crystal & symmetry & system & theory & electron affinity (EA) [eV] \\
\hline
GaNa3S3 & P21/c & (011) facet, from the bulk band edges & ML-DFT-HSE06 & 1.26 \\